Within ML-r2SCAN, a-Ta0.47Sc0.29Ti0.14Zr0.1O2.09 (remark: a learned potential made the glass) is found to have a dielectric constant κ (static) of 21.1.
Within ML-r2SCAN+rVV10 with HSE06 band edges, F-43m ZnS(110) on F-43m GaAs(111)A, fit 3 is found to have a VBM of ZnS relative to GaAs of -1.45 eV.
Within ML-r2SCAN+rVV10, a-Zr0.73Al0.15Ti0.12O1.925 (remark: a learned potential made the glass) is found to have a density ρ of 5.07 g/cm³.
a-Sn0.61Ga0.32B0.07O1.805 was studied in ML-r2SCAN+rVV10 (remark: a learned potential made the glass), where its density ρ equals 6.04 g/cm³.
ZrTiC2 [#166] was studied in ML-r2SCAN, where its B_0 equals 243 GPa.
NaCo2PdF9 [#148] was studied in ML-r2SCAN+U, where its hole effective mass equals 15.7 mₑ.
The iron interstitial in InAlTe2 [#156] (growth conditions most conducive to defect formation) was studied in ML-r2SCAN+rVV10 with HSE06 band edges (remark: further charges may be stable), where its defect formation energy at mid-gap equals 1.87 eV.
A neutral germanium vacancy defect in HoRh6GeSi3 [#187] (μ_Ge at the Ge-rich limit) was studied in ML-r2SCAN, where its ΔE_f equals 3.06 eV.
Within ML-r2SCAN, Ca4SnAs4 [#9] is found to have an ε_s of 18.6.
Within ML-r2SCAN+rVV10, CaCeNbSnF14 [P-1] is found to have an elastic shear modulus of 16.5 GPa.
Sr3Ge4P6 [#11] was studied in ML-r2SCAN, where its ε_s equals 16.6.
the Y8MgHg3Se16(1 1 2) surface [#115] was studied in ML-r2SCAN+rVV10, where its surface energy σ equals 0.67 J m⁻².
Within ML-HSE06, the RaMnCrF7(0 0 1) surface [#10] (from the bulk band edges) is found to have an ionization potential (IP) of 6.71 eV.
A neutral In vacancy in BaNi5InP2 [P4/mmm] (In-rich) was studied in ML-r2SCAN+rVV10, where its ΔE_f equals 2.33 eV.
Within ML-r2SCAN+rVV10, TiCu3P2 [#164] is found to have an elastic shear modulus of 49 GPa.
C20H22F6S2Sb [#2] was studied in ML-r2SCAN+rVV10, where its hole effective mass equals 6.6 mₑ.
Within ML-HSE06 with spin-orbit coupling where it matters, averaged at 300 K, over all directions, Th2N2Te [P42/nmc] is found to have an average hole effective mass (HSE06) of 0.56 mₑ.
Cmcm SrSn(010) on P-3m1 CaZn2P2(0001) was studied in ML-r2SCAN+rVV10 with HSE06 band edges (remark: this method failed a lab check), where its electron injection barrier equals 0.62 eV.
Re(0001) on a BeO(11−20) (wurtzite type) substrate was studied in ML-r2SCAN+rVV10 with HSE06 band edges, where its electron injection barrier equals 5.18 eV.
Ti10H16O4 [#12] was studied in ML-HSE06, where its predicted VBM–CBM gap equals 0.00 eV.
Within ML-r2SCAN+rVV10, the YCuIn5(1 1 1) surface [#123] is found to have an electron work function of 4.10 eV.
CuSc3O5 [#156] was studied in ML-r2SCAN, where its ε_∞ equals 4.96.
Within ML-r2SCAN, Gd6B3PN2 [#38] is found to have an elastic shear modulus of 68 GPa.
Within ML-r2SCAN, CsLiO [#62] is found to have an ε_∞ of 3.35.
Y2Ti3Tl5Pt3 [#63] was studied in ML-r2SCAN, where its intraband plasma frequency equals 2.28 eV.
Within ML-r2SCAN+rVV10, the B2SeS2(1 1 2) surface [#115] is found to have a surface energy σ of 0.50 J m⁻².
Within ML-r2SCAN, amorphous Si58H32O10 at 1.941 g/cm³ (remark: a learned potential made the glass) is found to have a dielectric constant κ (static) of 8.9.
Within ML-r2SCAN with HSE06 band edges, the interface between Au2Bi and AlAs(110) (remark: this method failed a lab check) is found to have an electron injection barrier of 1.11 eV.
the interface between Nb5Te4 and Si(111) was studied in ML-r2SCAN with HSE06 band edges (remark: this method failed a lab check), where its electron injection barrier equals 0.43 eV.
Within ML-r2SCAN, HfO(SO4) [Cm] is found to have an ε_∞ of 2.96.
Within ML-r2SCAN, a-Bi0.05P0.37Se0.58 (remark: a learned potential made the glass) is found to have a dielectric constant κ (static) of 12.2.
Within ML-r2SCAN+rVV10 with HSE06 band edges, a TiN(100) contact to single-layer InSe (remark: this method failed a lab check) is found to have an electron injection barrier of -0.11 eV.